Task: estimate the ML-DD-r²SCANH with spin-orbit coupling result for Sr₃HfNb₄O₁₅ (space group Pc).
Answer: predicted VBM–CBM gap 4.64 eV

Q: What does ML-DFT-HSE06 give for Ba₇La₁₆ZnSn₈O₄₈ (space group R3)?
A: The predicted VBM–CBM gap is 5.06 eV.

Q: What does ML-DFT-HSE06 give for NiB₁₅(AuN₂)₈N₁₆ (space group P1)?
A: The predicted VBM–CBM gap is 1.19 eV.

Task: estimate the ML-DFT-HSE06 result for KRb3U3As2O16 (space group I4mm).
Answer: predicted VBM–CBM gap 3.78 eV

Q: What does ML-DFT-HSE06 give for SnHgBi₂P₂ (space group Cccm)?
A: The predicted VBM–CBM gap is 0.00 eV.

Task: estimate the ML-DFT-HSE06 result for MgTaTeO₆ (space group P3̄1c).
Answer: predicted VBM–CBM gap 0.00 eV

Q: What does ML-DD-RSH-CAM with spin-orbit coupling give for Be₂Si₃NiAs₆ (space group P2₁)?
A: The predicted VBM–CBM gap is 0.80 eV.

Q: What does ML-DFT-HSE06 give for Au₂VBi (space group Pmmn)?
A: The predicted VBM–CBM gap is 0.00 eV.

Task: estimate the ML-HSE06+D3 result for NaYZrS₄ (space group P2/m).
Answer: predicted VBM–CBM gap 2.12 eV

Q: What does ML-DFT-HSE06 give for B2OS2 (space group P1)?
A: The predicted VBM–CBM gap is 3.81 eV.

Q: What does ML-DFT-HSE06 give for CsTl₂MoBr₈ (space group P2/m)?
A: The predicted VBM–CBM gap is 0.07 eV.

Q: What does ML-GW (G₀W₀@r²SCAN) give for Ag2GeSiSe4 (space group Pmn21)?
A: The predicted VBM–CBM gap is 1.93 eV.